Fm-3m NbN(100) on R-3m MgCN2(01-12) by ML-r2SCAN+rVV10 (remark: this method failed a lab check) => interfacial work of separation 0.8 J/m^2
UMn$_2$Ge$_2$ in I4/mmm, tetragonal by ML-r²SCAN (remark: without LO-TO splitting) => maximum zone-center phonon frequency (no LO-TO splitting) 245 cm^-1
YCuSb$_2$ in P4/nmm, tetragonal by ML-r²SCAN => resistivity ρ at 300 K 22 uOhm cm
amorphous As15Ge15Si11Te59 by ML-HSE (remark: a learned potential made the glass) => predicted energy gap excluding band tails 1.4 eV